Estimates, from a fitted model

For each compound: ML-estimated highest optical mode frequency [cm⁻¹]; ML-estimated Young modulus [GPa]; ML-estimated Debye temperature θ_D [kelvin]
AlGePt 298 104 260
BaPt3Si (barium platinum silicide) 348 129 220
Eu6YbAl2P7 (europium ytterbium aluminum phosphide) 368 85 270
Br2O5 895 28.3 220
Ba1.99Sr0.01MgTeO6 730 194 470
Zn2GeN4 988 162 470
HfAs12 (hafnium arsenide) 275 88 280
LiBr0.15Cl0.85 238 48.5 370
AgTe2I 161 26.4 130
Ba2V0.47Ni0.15Na0.35Te0.94O6 837 117 360
P4/nmm NdTeCl 211 76 230
F 1108 8.9 160
Rb4BeP2 (rubidium beryllium phosphide) 748 18.7 170
Zr0.7Sc0.3O1.9091 (zirconium scandium oxide) 760 235 590
F-43m GaC0.0001N0.9999 595 287 630
Tl3NdCl6 (thallium neodymium chloride) 216 25.0 140
CdIr2O4 (cadmium iridium oxide) 623 133 300
ZrNiN2 (zirconium nickel nitride) 658 301 550
AlBiI6 319 15.6 110
SrMgPO4F 1110 118 510
In0.9Ga0.1As (indium gallium arsenide) 237 73 250
CsLiTeO4 836 40.6 240
Fe0.92Mg0.08Sb2O4 729 55 270
Li4Cu3F10 (lithium copper fluoride) 614 84 440